Surrogate-model predictions for real and hypothetical materials (not calculations)

With ML-DFT-r2SCAN, we obtain for amorphous SiO2/HfO2 with an oxide layer of 75% Zr and 25% P (remark: a learned potential made the glass; this method failed a lab check; the HfO2 is largely crystalline) a threshold voltage shift of -0.179 V.
Calculations on V and Ir on each other's sites in Hf4VIr3 in I4/mmm (charge: 0) with ML-DFT-r2SCAN yield an energy required to interchange two atoms on nearby lattice sites of 0.45 eV.
With ML-DFT-HSE06, we obtain for LiUO2(AsO4)·4H2O in P4/n a predicted band gap E_g of 4.89 eV.
Calculations on vacancy-mediated copper self-diffusion in Cu3MnO4 in Pmn21, orthorhombic (ion charge: 1, path: the easiest) with ML-HSE06 on a learned potential's paths yield a diffusion energy barrier of 0.58 eV.
With ML-r2SCAN+rVV10, we obtain for the Fe(110)–ML ZrSe2 interface an unrelaxed work of adhesion of 1.62 J m-2.
Calculations on the (11-20) surface of In3NiY8 in P63mc, hexagonal with ML-DFT-r2SCAN yield a specific surface energy of 1.15 J m-2.
With ML-DFT-r2SCAN, we obtain for Mg2PdY in Cmcm, orthorhombic (remark: without LO-TO splitting) an ω_max(Γ) of 262 cm-1.
With ML-r2SCAN+rVV10, we obtain for Hg6SeTe9Zr in I-42m, tetragonal a predicted band gap E_g of 0.19 eV.
With ML-DFT-HSE06, we obtain for Cu3O12Rh4Sr in Im-3, cubic a predicted band gap E_g of 0.00 eV.
Calculations on Ni4O11SiTa2 in P-3c1, trigonal with ML-DFT-r2SCAN yield an average linear thermal expansion coefficient at room temperature of 6.1 ppm/K.
Calculations on amorphous Te66Sc34 oxide with ML-DFT-r2SCAN (remark: a learned potential made the glass) yield a ΔE_form of -2.02 eV/atom.
With an ML model of the study of a defect (r2SCAN, against HSE06's band edges), we obtain for rhodium substituting for tin in HfP4SnZn2 in I-4, tetragonal (remark: further charges may be stable) an E_form (mid-gap Fermi level, growth conditions favoring the defect) of 2.73 eV.
Calculations on amorphous 37La2O3·35.6HfO2·27.4SrO with ML-r2SCAN+rVV10 (remark: a learned potential made the glass) yield a density of 6.61 g cm⁻³.
Calculations on Mn5V4Si4Mo5 in Immm with ML-DFT-r2SCAN yield an electrical resistivity at 300 K of 57 uOhm cm.
With ML-r2SCAN+rVV10 with HSE06 band edges, we obtain for H on Te's site in Zn2AlPTe2 in Cmc21 (in the growth that favours it most) (remark: further charges may be stable) a formation energy with the Fermi level at midgap of 1.70 eV.
Calculations on the (211) surface of RuZr in Pnma, orthorhombic with ML-DFT-r2SCAN yield a vacuum work function of 3.87 eV.
Calculations on C on S's site in Lu2S3 in P-421c with ML-r2SCAN+rVV10 with HSE06 band edges (remark: further charges may be stable) yield a (0/-1) level relative to the valence band maximum of 1.27 eV.
Calculations on the (130) surface of MgN4Rb2Zn4 in Cmcm, orthorhombic with ML-DFT-r2SCAN yield an ionization potential (IP) of 2.58 eV.
With ML-RPBE, we obtain for the (023) surface of C3Hf2Zr2 in C2/m, monoclinic an energy of oxygen adsorption with the revised Perdew–Burke–Ernzerhof (RPBE) functional of -2.88 eV.
With an ML model of a dielectric-dependent hybrid + spin-orbit coupling, we obtain for the PbSnO3/YxBi1−xScO3 (x = 0.5) interface, coherently strained to (001)-oriented Y0.5Bi0.5ScO3 (remark: this method failed a lab check) a conduction band discontinuity ΔE_c (positive if higher in the second layer) of 1.40 eV.
With ML-r2SCAN+rVV10 with HSE06 band edges, we obtain for Zr(0001) on K2Pt(111) (remark: this method failed a lab check) an E_c − E_F at the interface of 0.14 eV.
Calculations on amorphous Ge38As62 with an ML model of a learned potential yield a density of 4.80 g cm⁻³.
Calculations on Mn4S8Zn in F-43m, cubic with ML-DFT-r2SCAN yield an enthalpy of formation of -0.84 eV/atom.
With ML-DFT-HSE06, we obtain for CaHg2TeSe2 in Cmc21 a predicted band gap E_g of 1.39 eV.
Calculations on BeO5Si2 in Cm, monoclinic with ML-DFT-r2SCAN yield a clamped-ion dielectric permittivity ε(∞) of 2.29.
With ML-r2SCAN+U, we obtain for CrF8K2Rb in P2/m, monoclinic an enthalpy of formation of -2.76 eV/atom.
With ML-DFT-r2SCAN, we obtain for the (102) surface of GaSmTe2 in P21/m, monoclinic a specific surface energy of 0.44 J m-2.
Calculations on amorphous Sn49In39Ga12 oxide with ML-DFT-r2SCAN (remark: a learned potential made the glass) yield a total dielectric constant (electronic + ionic) of 15.0.
With ML-DFT-r2SCAN, we obtain for the Hf2Ga3–Ga2AsP(001) interface an energy per unit interface area of 0.70 J m-2.
With ML-DFT-r2SCAN, we obtain for Gd3Sc3Se2O in Cmcm an electrical resistivity at 300 K of 105 uOhm cm.
Calculations on In solute in Cu at 450 K with ML-DFT-r2SCAN yield a free energy of solute segregation to grain boundaries of -0.57 eV.
With ML-DFT-r2SCAN, we obtain for amorphous 48.2Y2O3·16.4Sc2O3·17.3La2O3·18.2ZrO2 (remark: a learned potential made the glass) a total dielectric constant (electronic + ionic) of 20.9.